monoclinic PdIn₂Se₄ (C2/c, #15) / ML-hybrid DFT (HSE06) / predicted energy band gap 1.12 eV
CaMnAl2O6 (Cmcm) / ML-hybrid DFT (HSE06) / predicted energy band gap 4.09 eV
trigonal Bi₁₁Ti₈Sb₃ (P312, #149) / ML-hybrid DFT (HSE06) / predicted energy band gap 0.00 eV
triclinic Sr₂Ba₂B₃HN₆ (P1̄, #2) / ML-G0W0 with spin-orbit coupling / predicted energy band gap 3.85 eV
orthorhombic Fr₄SeF₂ (Cmmm, #65) / ML-DD-r2SCANH with spin-orbit coupling / predicted energy band gap 2.92 eV
monoclinic Hg₅Sb₂O₁₀ (P2₁/c, #14) / ML-hybrid DFT (HSE06) / predicted energy band gap 1.71 eV
cubic AlYBaGeO₆ (F4̄3m, #216) / ML-hybrid DFT (HSE06) / predicted energy band gap 5.32 eV
orthorhombic Pd₃U₄F₅ (Cmme, #67) / ML-hybrid DFT (HSE06) / predicted energy band gap 0.00 eV
tetragonal Bi₄Y₅ (I4/m, #87) / ML-hybrid DFT (HSE06) / predicted energy band gap 0.00 eV
Cu2Zn2O3 (C2) / ML-hybrid DFT (HSE06) / predicted energy band gap 1.62 eV
Li3Tl3MgBr8 (R-3m) / ML-hybrid DFT (HSE06) / predicted energy band gap 3.52 eV
HfMg6ZnN6 (P2) / ML-hybrid DFT (HSE06) / predicted energy band gap 2.66 eV
rhombohedral In₆CdAg₆BaO₁₄ (R3̄, #148) / ML-hybrid DFT (HSE06) / predicted energy band gap 1.82 eV
tetragonal NbTi₁₅O₃₂ (P4̄m2, #115) / ML-hybrid DFT (HSE06) / predicted energy band gap 0.00 eV
C15H11NO2S (P-1) / ML-hybrid DFT (HSE06) / predicted energy band gap 3.43 eV
tetragonal Ga₂Nd₂RbAs₅ (P4₁, #76) / ML-DD-r2SCANH with spin-orbit coupling (remark: 4f levels left out) / predicted energy band gap 1.08 eV
triclinic Al₂Zn₃Si₃ (P1̄, #2) / ML-GW (G₀W₀@r2SCAN) / predicted energy band gap 0.46 eV
rhombohedral RhBi₃O₆ (R3̄, #148) / ML-GW (G₀W₀@r2SCAN) / predicted energy band gap 1.98 eV
orthorhombic Rb₄FrH₅ (Immm, #71) / ML-hybrid DFT (HSE06) / predicted energy band gap 3.37 eV
triclinic Al₄Na₉Cs₃Sb₈ (P1, #1) / ML-hybrid DFT (HSE06) / predicted energy band gap 1.46 eV
RuAsSe (P-1) / ML-hybrid DFT (HSE06) / predicted energy band gap 1.27 eV
orthorhombic Mg₂CaSrSi₄O₁₂ (Cmm2, #35) / ML-hybrid DFT (HSE06) / predicted energy band gap 6.42 eV
monoclinic RbInPO₄F (C2/c, #15) / ML-hybrid DFT (HSE06) / predicted energy band gap 5.32 eV
orthorhombic Al₂ScBiS₆ (Fdd2, #43) / ML-hybrid DFT (HSE06) / predicted energy band gap 2.90 eV